ZrInCuSeS₂ in Cmcm, No. 63, (112) facet, from the bulk band edges by ML-r2SCAN -> IP 4.92 eV
Ca3In2P4 in Pnnm, (010) surface, from the bulk band edges by ML-HSE06 -> IP 3.37 eV
fresnoite-type V₃Tl₂O₈, (110) facet, from the bulk band edges by ML-HSE06 -> IP 6.37 eV
MnCuF₄ in Cmc2₁, No. 36, (100) facet, from the bulk band edges by ML-r2SCAN+U -> IP 6.40 eV
Sc₂ZnS₄ in Pban, No. 50, (210) facet, from the bulk band edges by ML-HSE06 -> IP 6.60 eV
GaIn₂BiS₆ in P2₁, No. 4, (001) facet, from the bulk band edges by ML-r2SCAN+rVV10 -> IP 6.31 eV
GaAgP₂O₇ in P2₁, No. 4, (001) facet, from the bulk band edges by ML-r2SCAN+U -> IP 7.39 eV
HgCaTe₂ in P4̄2₁m, No. 113, (201) facet, from the bulk band edges by ML-HSE06 -> IP 5.28 eV
In₂GeTe in I4̄2d, No. 122, (110) facet, from the bulk band edges by ML-HSE06 -> IP 4.96 eV
Ba4Sr2Ge2As6P in P1, (001) surface, from the bulk band edges by ML-r2SCAN+rVV10 -> IP 2.81 eV
Ce₂CaPN₅ in I4/mcm, No. 140, (321) facet, from the bulk band edges by ML-HSE06 -> IP 4.44 eV
Al2Te3 in C2/m, (001) surface, from the bulk band edges by ML-HSE06 -> IP 5.50 eV
Ca₃SbN in P6₃/mmc, No. 194, (101̄0) facet, from the bulk band edges by ML-HSE06 -> IP 3.69 eV
YOBr in P4/nmm, (001) surface, from the bulk band edges by ML-r2SCAN+rVV10 -> IP 7.52 eV
ZnK₂S₂ in Ibam, No. 72, (101) facet, from the bulk band edges by ML-r2SCAN+rVV10 -> IP 4.64 eV
GeO in P2₁2₁2₁, No. 19, (100) facet, from the bulk band edges by ML-r2SCAN+rVV10 -> IP 4.89 eV